1. CaLaSrSc2Si3O12(OH) (#11), at 300 K: ML-DFT (r2SCAN) frequency below which heat is carried (50%) 61.9 cm-1
2. Na2S2O8 (#2), at 300 K: ML-DFT (r2SCAN) frequency below which heat is carried (50%) 54.8 cm-1